Properties predicted by machine learning for real and hypothetical materials (not simulated directly)

When La0.49Zn0.29Sr0.12Ti0.1O1.34 glass is calculated with ML-r²SCAN+rVV10 (remark: a learned potential made the glass), the formation energy is -3.09 eV/atom.